Machine-learning estimates, not calculations

Calculations on Fd-3m LiZn(100) on P42/mnm CrO2(100) with ML-r²SCAN+rVV10 yield a work of separation W_sep of 2.34 J/m2. Calculations on Ce(001) on Ti-ended Ti5Si3(0001) (Mn5Si3 structure) with ML-r²SCAN+rVV10 (remark: this method has passed no lab check, and failed one on pairs that react) yield a work of separation W_sep of 2.71 J/m2. With ML-r²SCAN+rVV10, we obtain for a film of Pb (001) on fluorite-structured ThO2 (110) (remark: this method failed a lab check: a work of adhesion's change between two substrates) a work of separation W_sep of 0.56 J/m2. Calculations on the TiS3 (001) (P2_1/m)/Sb2TeSe2 (0001) (R3m) interface with ML-r²SCAN+rVV10 yield a work of separation W_sep of 0.31 J/m2. Calculations on the LuMg (100) (Pm-3m)/SrTl (110) (Pm-3m) interface with ML-r²SCAN+rVV10 yield a work of separation W_sep of 1.7 J/m2. Calculations on the LuIr2 (111) (Fd-3m)/YMg (110) (Pm-3m) interface with ML-r²SCAN+rVV10 yield a work of separation W_sep of 3.95 J/m2. Calculations on Pm-3m VIr3(111) on P-3m1 Ti2O(0001) with ML-r²SCAN+rVV10 yield a work of separation W_sep of 6.16 J/m2. With ML-r²SCAN+rVV10, we obtain for the NbN (10-10) (P-6m2)/MgAg (111) (Pm-3m) interface a work of separation W_sep of 1.71 J/m2. Calculations on the AgCu2PS4 (010) (Pmn2_1)/KF (100) (Fm-3m) interface with ML-r²SCAN+rVV10 yield a work of separation W_sep of 0.26 J/m2. Calculations on Fm-3m Cu(100) on P-1 Te3SeO8(001) with ML-r²SCAN+rVV10 (remark: this method failed a lab check: work of separation) yield a work of separation W_sep of 0.66 J/m2. With ML-r²SCAN+rVV10, we obtain for the Ru7B3 (10-10) (P6_3mc)/YN (100) (Fm-3m) interface (remark: this method failed a lab check: work of separation) a work of separation W_sep of 2.55 J/m2. Calculations on a film of Pb (001) on antifluorite-structured Li2O (111) with ML-r²SCAN+rVV10 (remark: this method failed a lab check: a work of adhesion's change between two substrates) yield a work of separation W_sep of 0.34 J/m2.